Output of a DFT surrogate.

ML-DFT (r2SCAN) run on Y3ScNb3InCoS13 (P-1) finished: energy separation to the next valence band of the same spin = 0.110 eV